Output of a DFT surrogate for real and hypothetical materials (not first-principles results):

Calculations on AuSr on amorphous ZrO2 with 7 O/nm² between them with ML-r²SCAN (remark: a learned potential made the glass; this method failed a lab check) yield an effective work function of the metal on the dielectric of 3.96 eV.